Formula; Space group; Case; Theory; Remark; Result
In1 Rh3 Y4; P4/mmm, #123; -; ML-r2SCAN; -; shear modulus 30.3 GPa
Ag1 Cu1 S3 Zr1; Cmcm, #63; Ag–Zr exchange defect, charge: 0; ML-r2SCAN+rVV10; -; energy to exchange two nearby atoms 1.90 eV
Ca1 O3 Zn2; P21/c, #14; temperature: 300 K; ML-r2SCAN; -; isotopically pure lattice thermal conductivity 4.1 W/(m K)
ML WS2 channel with an a-Ta0.7Al0.3O2.2 dielectric; -; -; ML-r2SCAN with hybrid band edges; "a learned potential made the glass; this method failed a lab check"; electron barrier 0.93 eV
Co2 Er2 Fe1 La3 Si4; R3m, #160; -; ML-r2SCAN; -; formation energy -0.59 eV/atom
film of cubic ZnTe(111)B on cubic AlP(110); -; -; ML-r2SCAN+rVV10 with HSE06 band edges; -; valence offset (film less substrate) 0.80 eV
interface of Sr0.5Pb0.5Ti0.75Ge0.25O3 with CaTiO3 on LaAlO3(001); -; -; an ML model of a dielectric-dependent hybrid + spin-orbit coupling; this method failed a lab check; electron barrier from the first layer into the second 0.14 eV
body-centered cubic Mo(100)/rhombohedral MgCN2(01-12) interface; -; -; ML-r2SCAN+rVV10; this method failed a lab check; work of separation 1.25 J/m²
Ni2Si/ZnO(10-10) interface; -; -; ML-r2SCAN with HSE06 band edges; this method failed a lab check; electron barrier -0.14 eV
Au2 Pt1 Te2; I4/mmm, #139; -; ML-r2SCAN; -; plasma frequency 4.85 eV
Cu; Fm-3m; dilute S solute; ML-r2SCAN; -; heat of solution from its element 0.70 eV
cubic NiCr2O4; -; Cr–Ni exchange defect, charge: 0; ML-r2SCAN; -; energy to exchange two nearby atoms 2.16 eV
Ca3 O7 Zr2; I4/mmm, #139; (105) facet, from the bulk band edges; ML-r2SCAN; -; ionization potential 5.27 eV
Au3 Ge3 S6 Sn2; I-43m, #217; -; ML-r2SCAN; -; static dielectric constant 22.0
Ge2 S3 Sn1; Pnma, #62; (102) facet; an ML model of the study of adsorption in HSE06+D4 (starting from r2SCAN's structures); -; adsorption energy of F by HSE06+D4 0.11 eV
As1 Fr1 Rb2; Fm-3m, #225; (100) facet; ML-r2SCAN+rVV10; -; surface energy 0.31 J/m2